# Approximate values from a learned model for materials that may not exist (not first-principles results)

amorphous Ti0.8B0.2O1.9 on SiGe; ML-r2SCAN with hybrid band edges (remark: a learned potential made the glass; this method failed a lab check); conduction-edge offset (Ti0.8B0.2O1.9 relative to SiGe) 0.59 eV
orthorhombic YAlO3(110) on cubic SnTe(110); ML-r2SCAN+rVV10 (remark: this method failed a lab check); work of separation per unit area 0.68 J m⁻²
Fm-3m NaCl(100) on Pnma Nb2C(100); ML-r2SCAN+rVV10 (remark: this method failed a lab check); work of separation per unit area 0.85 J m⁻²
melilite-type Ba2CoSi2O7, 300 K; ML-r2SCAN+U; isotopically pure κph 3.01 W/(m·K)
InxGa1−xAs (x = 0.8125)/InAs1−xPx (x = 0.4375) heterojunction on InAs0.5625P0.4375(110); ML-HSE06 + spin-orbit coupling (remark: this method failed a lab check); valence band offset of In0.8125Ga0.1875As with respect to InAs0.5625P0.4375 0.18 eV
AgFrLu2Mo4O16 (C2/c); ML-r2SCAN; K0 80 GPa
TiO2 (Pnma), (001) surface, from the bulk band edges; ML-r2SCAN; IP 7.82 eV
RuOCl2 (Immm); ML-r2SCAN+rVV10; average electron effective mass 0.42 mₑ